Estimates, from a fitted model

# ML-estimated electrical resistivity [μΩ·cm]; ML-estimated heat of formation [eV/atom]; ML-estimated bulk modulus K [GPa]
PrB2Pd2C [I4/mmm]: 88 -0.54 173
Mn3Ga0.01AuN0.99: 116 -0.37 142
Gd<sub>0.87</sub>Y<sub>0.13</sub>Ni<sub>3</sub>: 61 -0.35 127
Ta2IC: 83 -0.55 87
Cu2Si: 10.8 -0.06 134
Hf<sub>0.05</sub>Nb<sub>0.95</sub>Si<sub>2</sub>: 50 -0.56 190
In<sub>4</sub>Rh<sub>3</sub>: 21.9 -0.49 137
triclinic Ge<sub>2</sub>As<sub>3</sub>Pd [P1]: 110 -0.18 82
Ir<sub>5</sub>CoRu<sub>2</sub>: 11.6 0.00 314
CrIrSb: 206 -0.25 148
tetragonal CaNi<sub>2</sub>N<sub>2</sub> [I4/mmm]: 35.9 -0.47 126
Ba<sub>2</sub>P: 173 -0.95 26.8
alpha-Zr<sub>5</sub>Si<sub>4</sub>: 76 -0.99 139
RbCu<sub>4</sub>Se<sub>3</sub>: 174 -0.45 41.9
Lu3Re22: 54 -0.04 302
Cu<sub>0.99</sub>Co<sub>0.01</sub>NbO<sub>2</sub>: 72 -1.93 157